Learned estimates of DFT results for known or invented materials.

| formula | functional | remark | separation work [J m⁻²] |
|---|---|---|---|
| film of Pt3Sn (111) on lithium gallate (100) | ML-r2SCAN+rVV10 | this method failed a lab check | 1.85 |